Approximate values from a learned model for known or invented materials (not simulated directly).

When amorphous Si–Al–Y–O (18.2 at.% Si, 10.2 at.% Al, 8 at.% Y and 63.6 at.% O) is calculated with ML-r²SCAN+rVV10 (remark: a learned potential made the glass), the mass per unit volume is 3.19 g/cm³.

When the (112) surface of Au1 Ru2 Te3 Th3 in Pmm2, orthorhombic is calculated with ML-optB86b-vdW, the E$_{vac}$ − E$_F$ is 3.61 eV.

When La3TaN4 in Pm-3m is calculated with ML-PBEsol, the predicted band-gap energy is 0.00 eV.

When N on O's site in BiVO4 in Pbcn (in the growth that favours it most) is calculated with ML-r²SCAN with HSE06 band edges (remark: further charges may be stable), the E$_{form}$ (E$_F$ at midgap) is 2.77 eV.